Q: What does ML-r²SCAN give for HfNb<sub>3</sub>Ta<sub>2</sub> in Cmmm, no. 65?
A: The elastic constant (C12) is 138 GPa.

Task: estimate the ML-r²SCAN result for GaAu<sub>2</sub>Mg<sub>3</sub> in P4/mmm, no. 123.
Answer: bulk over shear modulus 3.1

Task: estimate the ML-r²SCAN result for Mn2ScO6 in P-31m.
Answer: states at Fermi level 0.58 per eV per atom

Task: estimate the ML-r²SCAN result for Zn<sub>4</sub>Se<sub>3</sub>S in P-43m, no. 215 (T = 300 K).
Answer: frequency below which heat is carried (90%) 88 cm-1

Task: estimate the ML-r²SCAN result for Al<sub>6</sub>Co<sub>6</sub>Ti in P-4m2, no. 115.
Answer: states at the Fermi level 0.33 per eV per atom

Task: estimate the ML-r2SCAN+rVV10 result for Sr<sub>8</sub>Sb<sub>5</sub>S in I-4, no. 82.
Answer: formation energy with spin-orbit coupling -1.4 eV/atom

Task: estimate the ML-HSE06 result for In<sub>2</sub>SSe in P4mm, no. 99.
Answer: estimated band gap with spin-orbit coupling 0.1 eV

Q: What does ML-r²SCAN give for AlMgNaBr<sub>3</sub>Cl<sub>3</sub> in P321, no. 150 (T = 300 K)?
A: The lattice thermal diffusivity is 0.7 mm²/s.

Q: What does ML-r²SCAN give for Ni<sub>2</sub>Mg in Fd-3m, no. 227?
A: The sunlight absorbed by an opaque piece is 32 %.

Task: estimate the ML-r²SCAN result for SrCaSiO<sub>4</sub> in Pnma, no. 62 (T = 300 K).
Answer: median free path (heat carriers) 30 nm

Task: estimate the ML-r2SCAN with spin–orbit coupling result for Sr<sub>4</sub>GeSn in R-3m, no. 166.
Answer: conduction spin splitting 0 meV

Task: estimate the ML-r2SCAN+U result for Cr<sub>4</sub>YBa<sub>2</sub>GeO<sub>16</sub> in P2<sub>1</sub>, no. 4.
Answer: gap slope with pressure -2 meV/GPa